ML estimates for materials that may not exist.

formula	space group	case	method	remark	result
CaCd₄F₁₀	No. 87	-	ML-r²SCAN	-	electronic permittivity 2.5
ZrSi₂/CdSe (0001) interface	-	-	ML-r²SCAN	-	interface energy -0.7 J/m²
Zn4Se3S	P-43m	Au on Zn's site	ML-HSE	further charges may be stable	transition level above valence band (+1/0) 0.2 eV
Sb₂S₃ (100) deposited on CdP₂ (100)	-	-	ML-r2SCAN+rVV10 with HSE06 band edges	-	valence offset (film less substrate) -0.8 eV
NiPt3Al6	P3m1	(01-12) surface	ML-r²SCAN	-	adsorption energy of H2O by r2SCAN -0.8 eV
Pd5PtCu2	Pbam	-	ML-r²SCAN	-	estimated band gap 0.0 eV
BiO₉Ta₃	No. 62	-	ML-r2SCAN+rVV10	-	bulk modulus 163 GPa
C₄Cl₆MoO₄	No. 2	-	ML-r2SCAN+U+rVV10	-	shear modulus 6 GPa
1L-GeS in contact with graphite	-	-	ML-r2SCAN+rVV10 with HSE06 band edges	this method failed a lab check	electron barrier 1.5 eV
Cl₁₂In₃K₂Rb	No. 25	-	ML-r²SCAN	-	formation energy -1.7 eV/atom
C₄Nb₂O₉	No. 176	carbon diffusion via vacancies, ion charge: 2, path: the easiest	ML-r2SCAN on a learned potential's paths	-	migration barrier 1.3 eV
bilayer MgAl2Te4	-	-	ML-r2SCAN+rVV10	this method failed a lab check	work of separation 0.23 J/m²
In0.3125Al0.6875As0.25P0.75/In0.8125Ga0.1875P on In0.25Ga0.75As(110)	-	-	ML-HSE06 with spin–orbit coupling	this method failed a lab check	electron barrier from the first layer into the second -0.3 eV
C in the Rh matrix (T = 400 K)	-	-	ML-r²SCAN	-	free energy of segregation to grain boundaries -0.8 eV
In₂SiTe	No. 122	(102) slab	ML-r2SCAN+rVV10	-	surface energy 0.7 J/m2
Pd₁₂Ta	No. 176	-	ML-GGA-PBEsol	-	formation energy -0.2 eV/atom